Estimated by a model fitted to DFT

Calculations on CuAu (001) grown on SnO2 (110) with estimated r2SCAN+rVV10 (remark: this method failed a lab check: work of separation) yield a work of separation W_sep of 1.94 J/m².
Calculations on Rb2TeCl6 (110) grown on InP (110) with estimated r2SCAN+rVV10 yield a work of separation W_sep of 0.34 J/m².